Rough figures, taken from calculations and perturbed at random

formula	space group	system	method	remark	result
Ga2O3	C2/m	Sb migration by the interstitial mechanism, β-phase, charge +3	approximate DFT (r2SCAN)	-	migration barrier (along [0 1 0]) 1.42 eV
monoclinic ZrO2	-	interstitial Ta (Ta_i) diffusion, q = +5	approximate hybrid DFT (HSE06)	The lowest form's or the saddle's largest moves, in the smaller cell and then in HSE06, add up to over 0.8 Å, so HSE06's value is less sure	migration barrier (along [1 0 1]) 2.42 eV
tetragonal SnO	-	interstitial Ta (Ta_i) diffusion, q = +3	approximate DFT (r2SCAN)	r2SCAN's barrier changed by +0.70 eV from the smaller supercell to the larger, so it may not be converged in the cell's size	migration barrier (within the (0 0 1) plane) 1.93 eV
TiC	Fm-3m	vanadium migration by the vacancy mechanism, rock-salt, on Ti's site, paired with a vacancy of Ti	approximate DFT (r2SCAN)	The search reached its limit of time before it had tried every likely hop, so a lower path is likelier than usual; The C atoms round a vacancy of Ti can bond to each other in many ways, of which a search meets only some	migration barrier (in all three dimensions) 5.28 eV
polar orthorhombic HfO2	-	interstitial W (W_i) diffusion, q = +6	approximate DFT (r2SCAN)	-	migration barrier (along [0 0 1]) 2.61 eV
rhombohedral LaAlO3	-	interstitial Ta (Ta_i) diffusion, q = +5	approximate hybrid DFT (HSE06)	In r2SCAN a form with the displaced host atom further from the guest, or the host further rearranged, lies up to 0.7 eV below the lowest compact form	migration barrier (in all three dimensions) 4.47 eV
α-quartz SiO2	-	migration of the N_O–V_O pair, q = -1	approximate DFT (r2SCAN)	At the highest saddle the closed shell isn't the lowest electronic state	migration barrier (along [0 0 1]) 5.24 eV
Y3Al5O12	Ia-3d	He migration by the interstitial mechanism, garnet, charge 0	approximate hybrid DFT (HSE06)	-	migration barrier (along [1 -1 1]) 0.77 eV
GaAs	F-43m	Cl migration by the interstitial mechanism, zinc-blende, charge -1	approximate hybrid DFT (HSE06)	-	migration barrier (in all three dimensions) 1.06 eV
rock-salt MgO	-	interstitial As (As_i) diffusion, q = +3	approximate hybrid DFT (HSE06)	-	migration barrier (in all three dimensions) 2.16 eV
zinc-blende BAs	-	interstitial Au (Au_i) diffusion, q = +1	approximate DFT (r2SCAN)	-	migration barrier (in all three dimensions) 0.28 eV
α-quartz GeO2	-	interstitial Zn (Zn_i) diffusion, q = +2	approximate hybrid DFT (HSE06)	-	migration barrier (along [0 0 1]) 0.01 eV
zinc-blende InP	-	interstitial K (K_i) diffusion, q = +1	approximate DFT (r2SCAN)	-	migration barrier (in all three dimensions) 1.73 eV
tetragonal SrTiO3	-	interstitial Ni (Ni_i) diffusion, q = +2	approximate DFT (r2SCAN)	At the highest saddle the closed shell isn't the lowest electronic state; If the spin changes on the way, to 2 unpaired electrons, the barrier in r2SCAN could be as low as 1.77 eV; If the spin changes on the way, to 2 unpaired electrons, the barrier in HSE06 could be as low as 1.78 eV	migration barrier (in all three dimensions) 2.4 eV
fluorite-type CaF2	-	interstitial Hf (Hf_i) diffusion, q = +4	approximate DFT (r2SCAN)	3 of the search's elastic bands or relaxations gave no result, which could hide a lower path; In r2SCAN a form with the displaced host atom further from the guest, or the host further rearranged, lies up to 0.7 eV below the lowest compact form; The r2SCAN search in 324 sites also met a path whose top is at only about 2.3 eV	migration barrier (in all three dimensions) 2.62 eV
rutile SnO2	-	interstitial Ru (Ru_i) diffusion, q = +2	approximate DFT (r2SCAN)	At the highest saddle the closed shell isn't the lowest electronic state; If the spin changes on the way, to 2 unpaired electrons, the barrier in r2SCAN could be as low as 1.88 eV	migration barrier (in all three dimensions) 2.43 eV
β-Si3N4	-	migration of the O_N–V_N pair, q = +2	approximate hybrid DFT (HSE06)	At the highest saddle the closed shell isn't the lowest electronic state	migration barrier (along [0 0 1]) 5.17 eV
bixbyite Sc2O3	-	interstitial Br (Br_i) diffusion, q = +1	approximate DFT (r2SCAN)	-	migration barrier (in all three dimensions) 1.96 eV
zircon-type ZrSiO4	-	interstitial N (N_i) diffusion, q = -3	approximate DFT (r2SCAN)	-	migration barrier (in all three dimensions) 1.16 eV
GaP	F-43m	Ru migration by the interstitial mechanism, zinc-blende, charge 0, unpaired electrons: 2	approximate DFT (r2SCAN)	-	migration barrier (in all three dimensions) 0.57 eV
hexagonal La2O3	-	interstitial W (W_i) diffusion, q = +6	approximate hybrid DFT (HSE06)	-	migration barrier (within the (0 0 1) plane) 1.5 eV
fcc Ag	-	migration of the Nb_Ag–V_Ag pair	approximate DFT (r2SCAN)	-	migration barrier (in all three dimensions) 0.82 eV
rutile TiO2	-	migration of the Al_Ti–V_Ti pair, q = -5	approximate hybrid DFT (HSE06)	The guest and the vacancy have formal charges of one sign, so they may repel, and be kept together only by the definition	migration barrier (in all three dimensions) 1.81 eV
wurtzite BeO	-	interstitial Hf (Hf_i) diffusion, q = +2	approximate hybrid DFT (HSE06)	-	migration barrier (within the (0 0 1) plane) 2.44 eV